Surrogate-model predictions

m-HfO2, Mg atom occupying a Hf site paired with a Na_Hf substitution
functional: ML-HSE06
binding energy (positive if they attract) (Mg_Hf(-2) + Na_Hf(-3) → Mg_Hf–Na_Hf(-5)): -1.1 eV